Q: What does ML-r2SCAN+rVV10 give for SrPuCuSe3 (P21/m)?
A: The effective mass (holes) is 1.31 m0.

Task: estimate the ML-r2SCAN, averaged at 300 K, over all directions result for MoAgO₃ (R3̄, No. 148).
Answer: ⟨mh*⟩ 1.70 m0